{"compound": "Ra₂Mg₁₆Ga", "space_group": "R3m", "method": "ML-r²SCAN", "L* value": 91}
{"compound": "Li₂Ta₃Mo", "space_group": "R3̄m", "method": "ML-r²SCAN", "L* value": 81}
{"compound": "In₅PdZn₆", "space_group": "Cmmm", "method": "ML-r²SCAN", "L* value": 92}
{"compound": "Ca₂GeTe", "space_group": "Cmcm", "method": "ML-r2SCAN+rVV10", "L* value": 65}
{"compound": "ZrTiHg₂Ru₂Au", "space_group": "P4/mmm", "method": "ML-r²SCAN", "L* value": 80}
{"compound": "AuRh2Bi", "space_group": "I4/mmm", "method": "ML-r²SCAN", "L* value": 79}
{"compound": "ZnSc5Se8", "space_group": "F-43m", "method": "ML-r²SCAN", "L* value": 58}
{"compound": "TiBa14Sn", "space_group": "P4/mmm", "method": "ML-r²SCAN", "L* value": 78}
{"compound": "V₃AuC₂", "space_group": "R3̄m", "method": "ML-r²SCAN", "L* value": 80}
{"compound": "Sc3Cr2Sb2PPt9", "space_group": "P4/mmm", "method": "ML-r²SCAN", "L* value": 78}
{"compound": "SiB7Ir8Pd8", "space_group": "P4mm", "method": "ML-r²SCAN", "L* value": 78}
{"compound": "Mg₆Sc₄Zn₆Cu₂Si₉", "space_group": "Pm", "method": "ML-r²SCAN", "L* value": 77}